Predictions of a model fitted to DFT for real and hypothetical materials (not calculations).

Formula, Symmetry, Functional, Adsorption energy of H by r2SCAN [eV]
La₃Ni₃Ga (130), Cmcm, ML-r2SCAN, -0.8